Crystal; Theory; Remark; Static k value
amorphous Si81Al19 oxynitride with 23% N; ML-r²SCAN; a learned potential made the glass; 5.46
amorphous silicon lanthanum scandium oxynitride (La/(Si+La+Sc) = 0.22, Sc/(Si+La+Sc) = 0.18, N/(N+O) = 0.32); ML-r²SCAN; a learned potential made the glass; 13.0
amorphous Te84P16 oxide; ML-r²SCAN; a learned potential made the glass; 21.3
amorphous Si₀.₅₁Ti₀.₂₆Zn₀.₂₃O₁.₇₇; ML-r²SCAN; a learned potential made the glass; 8.5
amorphous hafnium silicon aluminum yttrium oxynitride (Si/(Hf+Si+Al+Y) = 0.21, Al/(Hf+Si+Al+Y) = 0.19, Y/(Hf+Si+Al+Y) = 0.09, N/(N+O) = 0.58); ML-r²SCAN; a learned potential made the glass; 17.9
amorphous B59Si23N12H6 at 2.179 g/cm³; ML-r²SCAN; a learned potential made the glass; 15.2
amorphous Ge-Nb (40 at.% Nb, balance Ge, ρ = 2.376 g/cm³); ML-r²SCAN; a learned potential made the glass; 19.6
amorphous Se₀.₆₈Te₀.₂₃Sn₀.₀₉; ML-r²SCAN; a learned potential made the glass; 15.6
amorphous Ti₀.₅₆La₀.₃₅Si₀.₀₉O₁.₈₂; ML-r²SCAN; a learned potential made the glass; 23.5
amorphous In₀.₄₂Sn₀.₃₂Zn₀.₂₆Ox; ML-r²SCAN; a learned potential made the glass; 15.4
amorphous Ta73Ge19Ca8 oxide; ML-r²SCAN; a learned potential made the glass; 15.5
amorphous Si₀.₆₄N₀.₂₁H₀.₀₈O₀.₀₇ (ρ = 2.229 g/cm³); ML-r²SCAN; a learned potential made the glass; 11.6